Task: estimate the ML-r2SCAN with hybrid band edges result for the interface between Si0.6Ge0.4O2 and GaN (remark: a learned potential made the glass; this method failed a lab check).
Answer: electron barrier 2.47 eV

Q: What does ML-r2SCAN with hybrid band edges give for amorphous Sc2Ti2O7 on monolayer WS2 (remark: a learned potential made the glass; this method failed a lab check)?
A: The electron barrier is 0.85 eV.

Q: What does ML-r2SCAN with hybrid band edges give for the interface between Sn0.9Sc0.1O1.67N0.19 and GaN (remark: a learned potential made the glass; this method failed a lab check)?
A: The electron barrier is -0.91 eV.

Q: What does ML-r2SCAN with hybrid band edges give for amorphous Ta0.6Al0.4O1.8N0.2 on Si (remark: a learned potential made the glass; this method failed a lab check)?
A: The electron barrier is 0.66 eV.

Task: estimate the ML-r2SCAN with hybrid band edges result for the interface between Ta0.6La0.4O2.1 and GaN (remark: a learned potential made the glass; this method failed a lab check).
Answer: electron barrier 1.69 eV

Q: What does ML-r2SCAN with hybrid band edges give for the interface between Be0.6In0.4O1.2 and 4H-SiC (remark: a learned potential made the glass; this method failed a lab check)?
A: The electron barrier is -1.15 eV.

Q: What does ML-r2SCAN with hybrid band edges give for the interface between Ti0.8Hf0.2O2 and InGaAs2 (remark: a learned potential made the glass; this method failed a lab check)?
A: The electron barrier is 1.57 eV.

Task: estimate the ML-r2SCAN with hybrid band edges result for the interface between La0.5Sm0.5O1.09N0.27 and SiGe (remark: a learned potential made the glass; this method failed a lab check; 4f levels left out).
Answer: electron barrier 1.33 eV

Task: estimate the ML-r2SCAN with hybrid band edges result for the interface between Sm0.7B0.3O1.5 and GaN (remark: a learned potential made the glass; this method failed a lab check; 4f levels left out).
Answer: electron barrier 1.99 eV

Q: What does ML-r2SCAN with hybrid band edges give for the interface between Al0.6Sc0.4O1.5 and single-layer WS2 (remark: a learned potential made the glass; this method failed a lab check)?
A: The electron barrier is 2.17 eV.

Task: estimate the ML-r2SCAN with hybrid band edges result for amorphous Nb1O1.82N0.45 on GaN (remark: a learned potential made the glass; this method failed a lab check).
Answer: electron barrier 0.35 eV

Q: What does ML-r2SCAN with hybrid band edges give for the interface between Si0.7Zn0.3O1.7 and InGaAs2 (remark: a learned potential made the glass; this method failed a lab check)?
A: The electron barrier is 3.22 eV.

Task: estimate the ML-r2SCAN with hybrid band edges result for the interface between Al0.7Sc0.3O1.5 and InP (remark: a learned potential made the glass; this method failed a lab check).
Answer: electron barrier 2.94 eV

Task: estimate the ML-r2SCAN with hybrid band edges result for amorphous Y0.6Pr0.4O1.09N0.27 on 4H-SiC (remark: a learned potential made the glass; this method failed a lab check; 4f levels left out).
Answer: electron barrier -0.24 eV

Q: What does ML-r2SCAN with hybrid band edges give for the interface between SiO1.22N0.52 and single-layer WSe2 (remark: a learned potential made the glass; this method failed a lab check)?
A: The electron barrier is 1.93 eV.

Q: What does ML-r2SCAN with hybrid band edges give for amorphous Dy0.9Si0.1O1.55 on Si3Ge (remark: a learned potential made the glass; this method failed a lab check; 4f levels left out)?
A: The electron barrier is 2.00 eV.

Q: What does ML-r2SCAN with hybrid band edges give for the interface between Lu0.6Ti0.4O1.7 and single-layer WS2 (remark: a learned potential made the glass; this method failed a lab check)?
A: The electron barrier is 1.79 eV.

Task: estimate the ML-r2SCAN with hybrid band edges result for the interface between Sc0.7Ta0.3O1.8 and InAs (remark: a learned potential made the glass; this method failed a lab check).
Answer: electron barrier 3.17 eV

Q: What does ML-r2SCAN with hybrid band edges give for the interface between Sm0.7B0.3O1.5 and Ge (remark: a learned potential made the glass; this method failed a lab check; 4f levels left out)?
A: The electron barrier is 2.95 eV.

Q: What does ML-r2SCAN with hybrid band edges give for the interface between Hf0.6Zr0.4O2 and Ge7Sn (remark: a learned potential made the glass; this method failed a lab check)?
A: The electron barrier is 2.83 eV.

Q: What does ML-r2SCAN with hybrid band edges give for the interface between Sc0.8Nb0.2O1.7 and InGaAs2 (remark: a learned potential made the glass; this method failed a lab check)?
A: The electron barrier is 2.32 eV.

Task: estimate the ML-r2SCAN with hybrid band edges result for amorphous Si0.8La0.2O1.63N0.18 on 4H-SiC (remark: a learned potential made the glass; this method failed a lab check).
Answer: electron barrier 2.43 eV

Q: What does ML-r2SCAN with hybrid band edges give for amorphous Ca0.9Hf0.1O1.1 on monolayer MoSe2 (remark: a learned potential made the glass; this method failed a lab check)?
A: The electron barrier is 2.87 eV.

Q: What does ML-r2SCAN with hybrid band edges give for the interface between Si0.9Be0.1O1.16N0.5 and InGaP2 (remark: a learned potential made the glass; this method failed a lab check)?
A: The electron barrier is 3.36 eV.